triclinic Mg15Al6Ga12Fe7Co21 in P1, (001) face; ML-RPBE; RPBE adsorption energy of OOH 2.4 eV
triclinic Ag4Au5Ga in P-1, migration of the Ag interstitial, path: the easiest; ML-r²SCAN on a learned potential's paths; E_mig 0.2 eV